All values below are estimates from a machine-learned model of what the named method would give, not calculations or measurements. Some random noise has been added.

ML-estimated r2SCAN puts the dopant segregation energy for a single Cr interstitial at the interface of Si(001) with an overlayer of amorphous La2O3 (remark: an idealized interface; a learned potential made the glass) at about 0.3 eV.
The ML-estimated HSE06 data give the binding energy (separated minus paired, all defects neutral) for Hf0.5Zr0.5O2 in hafnia's polar orthorhombic form, with Hf and Zr in alternate (001) planes with Sc at a site normally held by Hf sitting right next to the Sb-on-O substitution as 2.4 eV.
We report the ML-estimated HSE06 pair binding energy for interstitial Pd and a single Sr atom replacing La in adjacent positions in the LaAlO3 (R-3c) lattice (remark: all defects neutral) as 4.6 eV.
In the case of the 1NN complex of substitutional Pt on the Si site with Zr on the Si sublattice in SiGe, ordered as zinc blende (the real alloy is random), the neutral-state binding energy from ML-estimated HSE06 is 1.0 eV.
We consider substitutional Y on the Si site paired with a vacant O site at nearest-neighbour distance in hafnon, HfSiO4, for which the ML-estimated HSE06 pair binding strength (energy by which the neutral pair lies below its separate neutral constituents) is about 5.9 eV.
If you need the relaxed separation energy per unit area for Cu3Au(111) on Al-ended 211 MAX-type Ti2AlN(0001) with B at an areal density of 2.0 nm^-2 trapped beneath the film (remark: not checked against measurements), ML-estimated r2SCAN gives 2.5 J/m².
With the ML-estimated HSE06 functional, the neutral-pair binding energy (positive when the pair is more stable than its separate neutral parts) for a defect pair in SiGe, ordered as zinc blende (the real alloy is random) with a single Ru interstitial next to one Pt atom in an interstitial position works out to 1.13 eV.
If you need the interfacial segregation energy for the Au_i defect at an interface site in the amorphous Hf0.7Al0.3O1.59N0.18/SiGe(001) stack (remark: an idealized interface; a learned potential made the glass), ML-estimated r2SCAN gives -0.53 eV.
The table lists the ML-estimated r2SCAN+rVV10 relaxed separation work for an interface holding Mn at a dose of 7.3e14 cm^-2 between Pd(001) and YOF(0001) (rhombohedral oxyfluoride structure) (remark: this method failed a lab check: a work of adhesion's change between two substrates) as 0.64 J/m².
The ML-estimated r2SCAN data give the relaxed work of separation for the Pd(111)/tetragonal zirconia-type ZrO2(101) junction incorporating 0.43 ML of F (remark: not checked against measurements) as 1.2 J/m².
The binding energy for the Sn-on-Mo substitution immediately neighbouring the Ta_i defect in bulk 2H-MoS2 (remark: all defects neutral), according to ML-estimated HSE06, is 1.7 eV.
The ML-estimated HSE06 value of the binding energy (energy released when two neutral defects form a neutral pair) for an extra Fe atom between lattice sites directly beside substitutional Ni on the Zr site in zircon, ZrSiO4 is 7.15 eV.
Density functional theory with ML-estimated HSE06 puts the binding energy for Bi at a site normally held by Ge in the first coordination shell of Bi at a site normally held by Ge in SiGe (F-43m) (remark: all defects neutral) at 0.3 eV.
With exchange and correlation described by ML-estimated HSE06, the incremental binding energy (separate cluster and interstitial minus the combined complex, all neutral) for the complex formed when an extra Nb atom between lattice sites joins a vacancy with three S on neighbouring lattice sites in silicon is about 1.69 eV.
Within ML-estimated r2SCAN, the segregation energy (best interface site versus semiconductor bulk, negative values favour pile-up) for Ru at an interstitial site at the buried interface of Ti-covered Si(001) (remark: an idealized interface) comes to -2.0 eV.
For a system consisting of substitutional Sn at the plane of contact between HfH2 (relaxed from COD 2310961) and Si(001) (remark: an idealized interface), the ML-estimated r2SCAN energy of segregation (dopant at the optimal interface site minus dopant in the semiconductor) is -0.28 eV.
ML-estimated HSE06 | Y substituting for Si paired with the Ni_Si substitutional defect at nearest-neighbour distance in Si | neutral complex binding energy | 2.0 eV
For a system consisting of an interface between amorphous Al0.7Ca0.3O1.35 and SiGe3(001) containing S occupying one Si site (remark: an idealized interface; a learned potential made the glass), the ML-estimated r2SCAN segregation energy (dopant energy at the best interface site minus that inside the semiconductor) is about -2.4 eV.
